1. orthorhombic VPt8Si2 (space group Immm): ML-DFT-r2SCAN B_0 236 GPa
2. VWTe4 (space group P-3m1): ML-DFT-r2SCAN B_0 28 GPa
3. tetragonal ordered CaSi0.25Sn1.75Pt (space group P4/nmm): ML-DFT-r2SCAN B_0 78 GPa
4. monoclinic NbGa2Ge28Au22 (space group C2/m): ML-DFT-r2SCAN B_0 91 GPa
5. orthorhombic bismuth phosphate (BiPO4) (space group Cmcm): ML-DFT-r2SCAN B_0 78 GPa
6. orthorhombic Zr2W3B3 (space group Cmcm): ML-DFT-r2SCAN B_0 254 GPa
7. rhombohedral AlGeP (space group R3m): ML-DFT-r2SCAN B_0 81 GPa
8. tetragonal Hf2ZnGa2Si4C (space group P4mm): ML-DFT-r2SCAN B_0 131 GPa
9. triclinic HgCoO3 (space group P-1): ML-DFT-r2SCAN B_0 99 GPa
10. monoclinic In3Sb6Te4S9 (space group Pm): ML-r2SCAN+rVV10 B_0 29 GPa
11. monoclinic NbAlV2GePd6 (space group Cm): ML-DFT-r2SCAN B_0 170 GPa
12. rhombohedral Mg2TaMoO6 (space group R3): ML-r2SCAN+U B_0 182 GPa